These calculated values have been blurred a little, so none is exact

crystal, system, functional, binding energy (positive if they attract) (between neutral defects) [eV]
monoclinic HfO2, Y occupying one Hf site next to N at a site normally held by O, approximate HSE06, 1.59